Estimated by a model fitted to DFT

| Formula | Method | Remark | Result |
|---|---|---|---|
| SrSi$_6$N$_8$(010) (Imm2)/dysprosium oxytelluride (102) (I4/mmm) interface | surrogate r2SCAN+rVV10 | - | work per unit area to separate the interface into two free surfaces 1.3 J/m^2 |
| Nb$_2$B$_3$(111) (Cmcm)/titanium aluminide (001) (P4/mmm) interface | surrogate r2SCAN+rVV10 | - | work per unit area to separate the interface into two free surfaces 4.28 J/m^2 |
| niobium disilicide (0001) (P6$_2$22)/Ca$_2$PI(0001) (R$\bar{3}$m) interface | surrogate r2SCAN+rVV10 | this method failed a lab check: work of separation | work per unit area to separate the interface into two free surfaces 0.48 J/m^2 |
| P-4m2 AlGaAs2(112) [zincblende (110)] on Pm-3m SrTiO3(110) | surrogate r2SCAN+rVV10 | - | work per unit area to separate the interface into two free surfaces 1.45 J/m^2 |
| Co$_2$FeAl(110) (Fm$\bar{3}$m)/YPt$_3$(100) (Pm$\bar{3}$m) interface | surrogate r2SCAN+rVV10 | - | work per unit area to separate the interface into two free surfaces 4.16 J/m^2 |
| strontium zirconate (100) (Pm$\bar{3}$m)/InGaO$_3$(11$\bar{2}$0) (P6$_3$/mmc) interface | surrogate r2SCAN+rVV10 | - | work per unit area to separate the interface into two free surfaces 2.25 J/m^2 |
| I4/mcm Nb5Si3(100) on Pnma Sr2Si(100) | surrogate r2SCAN+rVV10 | this method failed a lab check: work of separation | work per unit area to separate the interface into two free surfaces 1.9 J/m^2 |
| ruthenium diboride (110) (Pmmn)/aluminum(100) (Fm$\bar{3}$m) interface | surrogate r2SCAN+rVV10 | - | work per unit area to separate the interface into two free surfaces 2.81 J/m^2 |
| Pm-3m NbO(100) on P4/mmm TiAl(110) | surrogate r2SCAN+rVV10 | - | work per unit area to separate the interface into two free surfaces 3.36 J/m^2 |
| Hf$_3$Si$_2$(100) (P4/mbm)/thallium tetrafluoroaluminate (001) (P4/mmm) interface | surrogate r2SCAN+rVV10 | this method failed a lab check: work of separation | work per unit area to separate the interface into two free surfaces 1.36 J/m^2 |
| Cu$_3$Al(100) (Pmmn)/germanium dioxide (10$\bar{1}$1) (P3$_1$21) interface | surrogate r2SCAN+rVV10 | this method failed a lab check: work of separation | work per unit area to separate the interface into two free surfaces 1.92 J/m^2 |
| aluminum(111) on a Ti-terminated 211 MAX-type Ti$_2$AlC(0001) substrate | surrogate r2SCAN+rVV10 | this method has passed no lab check, and failed one on pairs that react | reversible work per unit area to separate the interface into two free surfaces 3.74 J/m^2 |